Machine-learning estimates, not calculations

According to ML-predicted hybrid DFT (HSE06), a phosphorus–silicon defect pair (P_O–Si_Hf) in baddeleyite-type hafnium oxide (remark: shallow levels aren't counted) has a trap level Et − Ev (+3/-1) of 2.75 eV.